Machine-learning estimates, not calculations

| Formula | Functional | Remark | Ideal work of separation [J/m²] |
|---|---|---|---|
| tetragonal SnO2(100)/tetragonal Ba2HfS4(001) interface | surrogate r2SCAN+rVV10 | - | 0.99 |
| I41/amd YSi2(001) on Pmmn Cu3Sn(100) | surrogate r2SCAN+rVV10 | - | 2.05 |
| I4/mmm Pt2Si(101) on Pbam Ru5Si3(010) | surrogate r2SCAN+rVV10 | - | 3.06 |
| tetragonal Zr3Ge(100)/Cu3Au-type PaIr3(100) interface | surrogate r2SCAN+rVV10 | - | 5.19 |
| orthorhombic BaCO3(001)/tetragonal Ba2TiSi2O8(110) interface | surrogate r2SCAN+rVV10 | - | 1.33 |
| tetragonal NbPd3(112)/trigonal Ta2C(01-11) interface | surrogate r2SCAN+rVV10 | - | 3.89 |
| orthorhombic BaZnF4(010)/rock-salt MgO(100) interface | surrogate r2SCAN+rVV10 | - | 0.41 |
| MAX-phase Ti2GaN(0001)/orthorhombic HfSi2(010) interface | surrogate r2SCAN+rVV10 | - | 5.24 |
| orthorhombic Y3Ge5(001)/cubic ErSb(100) interface | surrogate r2SCAN+rVV10 | - | 1.09 |
| C15 YRh2(100)/tetragonal CoPt(001) interface | surrogate r2SCAN+rVV10 | - | 4.18 |
| orthorhombic Zr3AlN(001)/orthorhombic ZrSi(001) interface | surrogate r2SCAN+rVV10 | - | 2.82 |
| TiSi2(001) (Cmcm)/cubic Ca(111) interface | surrogate r2SCAN+rVV10 | - | 1.81 |
| P63/mmc Ho(0001) on P6/mmm LaCu2(10-11) | surrogate r2SCAN+rVV10 | - | 2.4 |
| orthorhombic ZrPtGe(001)/TiSi2(021) (Cmcm) interface | surrogate r2SCAN+rVV10 | - | 3.07 |
| hexagonal Mg(0001)/orthorhombic YCuS2(100) interface | surrogate r2SCAN+rVV10 | this method failed a lab check: work of separation | 0.62 |
| interface between Y(0001) and PtCoO2(01−12) (delafossite structure) | surrogate r2SCAN+rVV10 | this method has passed no lab check, and failed one on pairs that react | 4.13 |
| Pm-3m YAg(111) on I4/mmm ZrH2(101) | surrogate r2SCAN+rVV10 | - | 1.75 |
| D03 LaMg3(100)/orthorhombic Pd7Se4(010) interface | surrogate r2SCAN+rVV10 | - | 3.25 |
| tetragonal MoSi2(001)/rhombohedral RbNdSe2(10-14) interface | surrogate r2SCAN+rVV10 | this method failed a lab check: work of separation | 0.89 |
| hexagonal PtSb(10-11)/cubic CdTe(100) interface | surrogate r2SCAN+rVV10 | this method failed a lab check: work of separation | 0.96 |
| Cmcm FeAl6(001) on R-3 SbI3(0001) | surrogate r2SCAN+rVV10 | this method failed a lab check: work of separation | 0.65 |
| tetragonal KN3(100)/rhombohedral NaHoS2(0001) interface | surrogate r2SCAN+rVV10 | - | 0.3 |
| Pm-3m HfRu(100) on F-43m SiC(110) | surrogate r2SCAN+rVV10 | this method failed a lab check: work of separation | 4.31 |
| 413 MAX phase AlTi4N3(0001)/cubic ZrB12(111) interface | surrogate r2SCAN+rVV10 | - | 8.32 |